Neural-network predictions

According to ML-r2SCAN, La12V6Sn (space group R-3) has an absorptive part of the interband relative permittivity at 1 eV of 49.6.